Estimated by a model fitted to DFT

estimated HSE06 predicts that Fe atom at an interstitial site in the +3 charge state in monoclinic HfO2 has a migration barrier of 3.37 eV.
ML-HSE06 gives one P atom in place of a host S atom paired with Ga on the Mo sublattice at nearest-neighbour distance in bulk 2H-MoS2 a reaction energy gain for Ga_Mo(0) + P_S(-1) → Ga_Mo–P_S(-1) of 0.64 eV.
surrogate r2SCAN predicts that the Pd interstitial carrying total charge +3 in Al2O3 (R-3c) (corundum) has an activation energy for migration of 3.21 eV.
ML-predicted HSE06 gives the Ba_Hf-W_Hf pair in HfZrO4 (Pc) (an ordered alloy) (remark: shallow levels aren't counted) a +2/0 thermodynamic level (from VBM) of 1.15 eV.
estimated HSE06 gives the Be_Zn-P_O pair in InGaZnO4 (P2/m) (an ordered alloy) a charge-conserving binding energy for Be_Zn(0) + P_O(-1) → Be_Zn–P_O(-1) of 0.31 eV.
estimated HSE06 predicts that C_i, q = +2 in ZnSe (F-43m) (zinc-blende) has a kinetic barrier to long-range diffusion of 1 eV.
ML-estimated r2SCAN gives the -2 state of vacancy-mediated Mo_In (V_In partner) in bixbyite In2O3 a long-range migration barrier of 2.89 eV.
surrogate r2SCAN gives the +1 state of O on Si moving with a neighbouring V_Si in SiC (P63mc) (4H) a migration barrier of 7.23 eV.
ML-HSE06 gives a nearest-neighbor pair of La replacing a Zn atom and As replacing an O atom in wurtzite ZnO (P63mc) a binding energy for all-neutral constituents of 1.55 eV.
ML-predicted r2SCAN predicts that C migration by the interstitial mechanism in BeO (P63mc) (wurtzite, charge 0) has an activation energy for migration of 1.62 eV.
ML-predicted HSE06 predicts that a single Be atom replacing Ge immediately neighbouring the Na_Ge substitutional defect in quartz-type GeO2 has a binding energy at E_F = the host's own trapped hole's level of 1.93 eV.
ML-DFT-r2SCAN predicts that vanadium migration by the vacancy mechanism in TiC (Fm-3m) (rock-salt, on Ti's site, paired with a vacancy of Ti) has a migration barrier of 5.12 eV.
estimated HSE06 predicts that Cd on Cu's site next to interstitial Li in cuprite (Cu2O) (remark: shallow levels aren't counted) has a +1/0 level relative to the VBM of 1.24 eV.
ML-predicted r2SCAN gives Si_Ta bound to a nearest-neighbour Ta vacancy in TaC (Fm-3m) (rock-salt) a migration barrier of 4.65 eV.
ML-estimated HSE06 predicts that interstitial W diffusion in ZnTe (F-43m) (zinc-blende, charge +1) has a kinetic barrier to long-range diffusion of 1.2 eV.
ML-estimated HSE06 gives the first-neighbour pair formed by Ag at a site normally held by Y and I substituting for O in bixbyite Y2O3 (remark: shallow levels aren't counted) a CBM-referenced depth of ε(+3/+2) of 5.37 eV.